ML-HSE06 with spin-orbit coupling where it matters, averaged at 300 K, over all directions gives In2MnGe3S7 (space group C2/m, no. 12) a ⟨mh*⟩ (HSE06) of 0.7 m_e. ML-r2SCAN+rVV10 gives amorphous Sn79Sb21 oxide (remark: a learned potential made the glass) a density ρ of 6.4 g/cm^3. an ML model of a dielectric-dependent hybrid + spin-orbit coupling gives β-AlIn0.25Ga0.75O3/β-Al0.25In0.5Ga1.25O3 on β-Al1.5Ga0.5O3(010) (remark: this method failed a lab check) a hole barrier from β-AlIn0.25Ga0.75O3 into β-Al0.25In0.5Ga1.25O3 of -0.3 eV. ML-r2SCAN, averaged at 300 K, over all directions predicts that FeMnTaSi (space group F-43m, no. 216) has an average hole effective mass of 0.8 m_e. ML-r2SCAN+rVV10 predicts that OsTl2Zr2CsBr15 (space group I4/mmm, no. 139) has a predicted band-gap energy of 0.5 eV. ML-r2SCAN gives the (111) surface of GaCo4Ge (space group P4/nmm, no. 129) a workfunction of 4.5 eV. ML-HSE06 gives lanthanum on the barium site in Zn2BaAs2 (space group Pnma, no. 62) (remark: further charges may be stable) an ε(1+/0) − Ev of 0.8 eV. ML-r2SCAN+rVV10 gives the (0001) surface of Rb2Zr4Te7As3 (space group R-3m) a workfunction of 2.8 eV. ML-r2SCAN+rVV10 gives amorphous In79Mg12Ga6W3 oxide (remark: a learned potential made the glass) a modulus of elasticity of 109 GPa. ML-HSE06 predicts that CaHSiO4·2H2O (space group Cc, no. 9) has a high-frequency dielectric constant of 2.4. ML-HSE06 predicts that the (111) surface of Ge3N4 (space group Fd-3m) (from the bulk band edges) has an ionization potential of 6.6 eV. ML-r2SCAN+rVV10 gives K2TiSe3 (space group C2/c) a hole mass of 0.8 m_e. ML-r2SCAN+rVV10 with HSE06 band edges gives a cuprite Cu2O(111)/rhombohedral Al2O3(01-12) junction a hole barrier from Cu2O into Al2O3 of 2.8 eV. ML-r2SCAN, quasi-harmonic to first order gives La3TbTa4S12O4 (space group C2/c) a direction-averaged linear expansion coefficient αL(300 K) computed with the r2SCAN functional of 8 10⁻⁶/K. ML-r2SCAN+D4 predicts that As2O3 (space group P21/c) (remark: without LO-TO splitting) has a highest optical phonon frequency at Γ of 830 cm⁻¹. ML-r2SCAN+rVV10 gives amorphous Al57Sc19La15Y9 oxide (remark: a learned potential made the glass) a modulus of elasticity of 120 GPa. ML-HSE06 gives Sb4Ta2O11 (space group P-1, no. 2) a static relative permittivity of 40. ML-r2SCAN gives CuNa2As (space group Cmcm, no. 63) an ε_elec from r2SCAN of 9. ML-r2SCAN gives InTiRu2 (space group R3m, no. 160) a formation energy per atom of -0.4 eV/atom. ML-r2SCAN predicts that a dilute Bi solute in Ir (space group Fm-3m) has an enthalpy of dissolution of the solute from its elemental form of 3.0 eV. ML-r2SCAN gives the (150) surface of Ag2Tc4CuHf2O15 (space group Cmcm, no. 63) a specific surface energy of 1.3 J/m2. ML-r2SCAN with HSE06's shift predicts that a-ZrSiHfOx (Zr:Si:Hf = 56:26:18) (remark: a learned potential made the glass; this method failed a lab check) has a predicted Tauc gap energy ET of 5.4 eV. ML-r2SCAN predicts that the (101) surface of SrBaSi (space group Pnma, no. 62) has a specific surface energy of 0.5 J/m2. ML-r2SCAN gives B4Mo3Os2W18C5 (space group I4/m) a modulus of rigidity of 174 GPa. ML-r2SCAN gives the (11-22) surface of AlRuO3 (space group P3_121, no. 152) an ionization potential of 5.0 eV. ML-r2SCAN predicts that Sn3Pb3Dy2 (space group Pmmm, no. 47) has a room-temperature resistivity of 27 μΩ cm. ML-r2SCAN+rVV10 predicts that Pd(111) in contact with GeO2(101) (rutile structure) (remark: this method failed a lab check) has a work of separation of 1.5 J/m2. ML-r2SCAN predicts that the (0001) surface of Al3Na3SiSb5 (space group P-3m1, no. 164) has an ionization potential of 2.6 eV. an ML model of a learned potential gives amorphous Si53Mg41Sc6 oxynitride with 14% N a density ρ of 2.7 g/cm^3. ML-r2SCAN predicts that Gd5Y3Se12 (space group I212121) (at 300 K) has an isotopically pure lattice thermal conductivity of 2.2 W/(m·K). ML-r2SCAN gives a solid solution of iodine in rhodium at a temperature of 550 K a grain boundary segregation free energy of -1.3 eV. ML-r2SCAN with HSE06 band edges predicts that PdIn on a CdSe(0001) substrate (remark: this method failed a lab check) has a Schottky barrier height for electrons of 0.0 eV.